Values estimated by a neural network for materials that may not exist:

compound	space group	functional	bare plasma frequency ωpl [eV]
Mo5Ru6As	Immm	ML-DFT (r2SCAN)	3.66
Cu4NiPt3	I4/mmm	ML-DFT (r2SCAN)	5.32